Estimated by a model fitted to DFT

Crystal	Space group	Case	Theory	Remark	Transition level above valence band (+1/-1) [eV]
wurtzite GaN	P63mc	Y on Ga's site next to interstitial H	estimated HSE06	shallow levels aren't counted	2.83